crystal	symmetry	case	method	result
trigonal AgNiFeF6	P-31c, trigonal	temp. 300 K	ML-r²SCAN+U	isotopically pure lattice thermal conductivity 2.01 W/(m K)
monoclinic K2Te4O9	P2_1/c, monoclinic	temp. 300 K	ML-DFT-r2SCAN	isotopically pure lattice thermal conductivity 0.76 W/(m K)
In2GeSe	I-42d	-	ML-r²SCAN+rVV10	mean lattice thermal conductivity with one isotope of each element at 300 K by the Boltzmann equation in r2SCAN 6.3 W/(m K)
triclinic CaEuP2O7	P-1, triclinic	temp. 300 K	ML-DFT-r2SCAN	isotopically pure lattice thermal conductivity 1.62 W/(m K)
Ag2ZnGeTe4	I-4	-	ML-r²SCAN+rVV10	mean lattice thermal conductivity with one isotope of each element at 300 K by the Boltzmann equation in r2SCAN 1.24 W/(m K)
monoclinic Fe(TeO3)F	P2_1/c, monoclinic	temp. 300 K	ML-r²SCAN+U	isotopically pure lattice thermal conductivity 4.8 W/(m K)
monoclinic TlTa3O9	P2_1/m, monoclinic	-	ML-DFT-r2SCAN	mean lattice thermal conductivity with one isotope of each element at 300 K by the Boltzmann equation in r2SCAN 2.47 W/(m K)
tetragonal Y9LuSc2Te18	I4_1/amd, tetragonal	temperature: 300	ML-DFT-r2SCAN	mean lattice thermal conductivity with one isotope of each element at 300 K by the Boltzmann equation in r2SCAN 1.66 W/(m K)
Ca3Fe2Si4O14	C2	-	ML-DFT-r2SCAN	mean lattice thermal conductivity with one isotope of each element at 300 K by the Boltzmann equation in r2SCAN 2.30 W/(m K)
BaLu2Si3O10	P21/m	-	ML-DFT-r2SCAN	mean lattice thermal conductivity with one isotope of each element at 300 K by the Boltzmann equation in r2SCAN 3.3 W/(m K)
double perovskite Ba2MgTeO6	-	temp. 300 K	ML-DFT-r2SCAN	isotopically pure lattice thermal conductivity 7.8 W/(m K)
tetragonal Nb10Al5Co10Bi3Sb2	I-42d, tetragonal	temp. 300 K	ML-DFT-r2SCAN	isotopically pure lattice thermal conductivity 12.5 W/(m K)
tetragonal CsLiZnTe2	I-4m2, tetragonal	temperature: 300	ML-r²SCAN+rVV10	mean lattice thermal conductivity with one isotope of each element at 300 K by the Boltzmann equation in r2SCAN 1.86 W/(m K)
orthorhombic NiBi2O4	Pbcm, orthorhombic	temp. 300 K	ML-DFT-r2SCAN	isotopically pure lattice thermal conductivity 2.80 W/(m K)
monoclinic Y4Te2SeS4	P2_1, monoclinic	temp. 300 K	ML-r²SCAN+rVV10	isotopically pure lattice thermal conductivity 2.27 W/(m K)
cubic RbTiIrSi	F-43m, cubic	temperature: 300	ML-DFT-r2SCAN	mean lattice thermal conductivity with one isotope of each element at 300 K by the Boltzmann equation in r2SCAN 6.1 W/(m K)
triclinic C26H34N2O4	P-1, triclinic	-	ML-DFT-r2SCAN	mean lattice thermal conductivity with one isotope of each element at 300 K by the Boltzmann equation in r2SCAN 1.54 W/(m K)
PdIn2SiSe6	P31	at 300 K	ML-r²SCAN+rVV10	isotopically pure lattice thermal conductivity 1.56 W/(m K)
monoclinic Ag3InHfO5	Cm, monoclinic	-	ML-DFT-r2SCAN	mean lattice thermal conductivity with one isotope of each element at 300 K by the Boltzmann equation in r2SCAN 6.6 W/(m K)
CoFeGeO4	Imma	at 300 K	ML-r²SCAN+U	isotopically pure lattice thermal conductivity 19.5 W/(m K)
ScGeAsO6	P312	at 300 K	ML-DFT-r2SCAN	isotopically pure lattice thermal conductivity 17.2 W/(m K)
tetragonal Ga2MoO6	P4_2/mnm, tetragonal	temp. 300 K	ML-DFT-r2SCAN	isotopically pure lattice thermal conductivity 5.1 W/(m K)
monoclinic LaLiSe2	P2_1/c, monoclinic	temp. 300 K	ML-r²SCAN+rVV10	isotopically pure lattice thermal conductivity 1.62 W/(m K)
tetragonal Tl2BeGeTe4	I-42m, tetragonal	temp. 300 K	ML-r²SCAN+rVV10	isotopically pure lattice thermal conductivity 0.52 W/(m K)
cubic CaSc2Cr3In2O16	Fd-3m, cubic	temp. 300 K	ML-DFT-r2SCAN	isotopically pure lattice thermal conductivity 1.88 W/(m K)
tetragonal KLi2AsSe4	I-42m, tetragonal	-	ML-r²SCAN+rVV10	mean lattice thermal conductivity with one isotope of each element at 300 K by the Boltzmann equation in r2SCAN 1.27 W/(m K)
monoclinic Na3BO3	P2_1/c, monoclinic	temp. 300 K	ML-DFT-r2SCAN	isotopically pure lattice thermal conductivity 2.00 W/(m K)
orthorhombic NaGaS2	Pna2_1, orthorhombic	temperature: 300	ML-r²SCAN+rVV10	mean lattice thermal conductivity with one isotope of each element at 300 K by the Boltzmann equation in r2SCAN 2.63 W/(m K)
triclinic KBi(IO3)3(OH)	P-1, triclinic	temp. 300 K	ML-DFT-r2SCAN	isotopically pure lattice thermal conductivity 1.00 W/(m K)
Rb2TlBi	P21/m	temperature: 300	ML-r²SCAN+rVV10	mean lattice thermal conductivity with one isotope of each element at 300 K by the Boltzmann equation in r2SCAN 0.37 W/(m K)
CdBe2Te3	Cc	-	ML-r²SCAN+rVV10	mean lattice thermal conductivity with one isotope of each element at 300 K by the Boltzmann equation in r2SCAN 8.1 W/(m K)
tetragonal K7Mo3O13	P-42m, tetragonal	temperature: 300	ML-DFT-r2SCAN	mean lattice thermal conductivity with one isotope of each element at 300 K by the Boltzmann equation in r2SCAN 0.55 W/(m K)